Learned estimates of DFT results for possibly hypothetical materials (not simulated directly).

magnesium indium selenide (Mg₂In₂Se₅) (P3m1, no. 156), (011̄3) surface by ML-r2SCAN+rVV10 -> surface energy σ 0.5 J m-2
PbRbS₄Sb(100) surface (Pnma, no. 62) by ML-r2SCAN+rVV10 -> surface energy σ 0.3 J m-2
manganese zirconium sulfide (Mn₂Zr₃S₈) (C2/m, no. 12), (201) surface by ML-r²SCAN -> surface energy σ 0.5 J m-2
intermetallic ScCuZn₄(001) surface (Pmma, no. 51) by ML-r²SCAN -> surface energy σ 1.4 J m-2
RbCdAlPo3 (Cm), (010) surface by ML-r2SCAN+rVV10 -> surface energy σ 0.3 J m-2
Au₄Cl₂₄Cs₃Si₈Tl(111) surface (Pa3̄, no. 205) by ML-r²SCAN -> surface energy σ 0.1 J m-2
intermetallic Ti₂Ca₃(210) surface (P4/m, no. 83) by ML-r²SCAN -> surface energy σ 0.7 J m-2
rhodium indium arsenide (Rh₂InAs) (P2₁/m, no. 11), (011) surface by ML-r2SCAN+rVV10 -> surface energy σ 1.5 J m-2
intermetallic BaInZn₂(110) surface (Pnma, no. 62) by ML-r²SCAN -> surface energy σ 0.6 J m-2
intermetallic Fe₅Ni(112̄0) surface (P3̄m1, no. 164) by ML-r²SCAN -> surface energy σ 2.5 J m-2
potassium gallium titanium sulfide (KGaTiS₄) (I4̄, no. 82), (100) surface by ML-r²SCAN -> surface energy σ 0.2 J m-2
CaMgGa2 (Pnma), (001) surface by ML-r²SCAN -> surface energy σ 0.9 J m-2
silver aluminum telluride (AgAl₅Te₈) (P4̄2m, no. 111), (001) surface by ML-r2SCAN+rVV10 -> surface energy σ 0.3 J m-2
intermetallic ScZn₆(113) surface (C2/c, no. 15) by ML-r2SCAN+rVV10 -> surface energy σ 1.3 J m-2
zinc gallium phosphide (Zn₄GaP₃) (Pc, no. 7), (111) surface by ML-r2SCAN+rVV10 -> surface energy σ 0.7 J m-2
intermetallic Na₁₃Cd₃(001) surface (Amm2, no. 38) by ML-r2SCAN+rVV10 -> surface energy σ 0.3 J m-2